| Compound | Theory | Remark | Electron barrier from the first layer into the second [eV] |
|---|---|---|---|
| Ba0.5Sr0.5ZrO3–SrTiO3 heterointerface, coherently strained to (001)-oriented GdScO3 | an ML model of a dielectric-dependent hybrid + spin-orbit coupling | this method failed a lab check | -1.36 |